ML estimates for materials that may not exist:

Mg2TiPd3 in Cm / ML-r2SCAN, from the Fermi surface / mean free-carrier plasma frequency ω_pl: 3.46 eV
GeY2In6 in P6/mmm / ML-r2SCAN meta-GGA / Drude plasma energy ħΩ_p: 5.35 eV
Sr5Se2Zn in I4/mcm / ML-r2SCAN meta-GGA / Drude plasma energy ħΩ_p: 1.31 eV
Tc3Pa3La2Ge4 in #140 / ML-r2SCAN meta-GGA / Drude plasma energy ħΩ_p: 1.98 eV
Ir5NiSc6 in #65 / ML-r2SCAN meta-GGA / Drude plasma energy ħΩ_p: 3.78 eV
Ni10MoB3 in #225 / ML-r2SCAN meta-GGA / Drude plasma energy ħΩ_p: 2.63 eV
In4Si in #65 / ML-r2SCAN, from the Fermi surface / mean free-carrier plasma frequency ω_pl: 8.50 eV
CoFe7Ga6N7 in #125 / ML-r2SCAN meta-GGA / Drude plasma energy ħΩ_p: 2.17 eV